Estimates, from a fitted model

For each compound: ML-estimated band gap [eV]; ML-estimated enthalpy of formation ΔH_f [eV/atom]
GdMnVO5 is 2.04, -2.86
rubidium gadolinium niobium telluride Rb2Gd4Nb4Te9 [C2/m] is 0.48, -1.12
Cl1 Pt1 Te1 is 1.16, -0.47
cesium indium tungsten oxide CsIn0.3W1.7O6 [Fd-3m] is 3.49, -2.26
Se0.92S0.08 is 1.94, 0.02
B1 Fe2 Gd1 O6 is 2.22, -2.52
Fe0.92Ga0.08RhSeO6 is 1.89, -1.11
silver indium tin oxide AgIn0.93Sn0.07O2 is 3.00, -1.25
manganese aluminum iron oxide MnAl0.2Fe0.8O2 is 2.62, -1.96
bismuth strontium aluminum oxide Bi2SrAl2O7 is 3.65, -2.50
Mg2Ge0.9Si0.1 is 0.70, -0.35
rubidium sodium iron chloride Rb2NaFeCl6 is 2.20, -1.81
Ag1 B3 P2 S10 is 2.77, -0.41
Ge1 Mg1 Sb2 is 0.88, -0.16
Cu0.766Ag0.257In1.008O0.0394Te1.9296 [I-42d] is 0.87, -0.32
ZnIn2Se2.45Te1.55 is 1.67, -0.62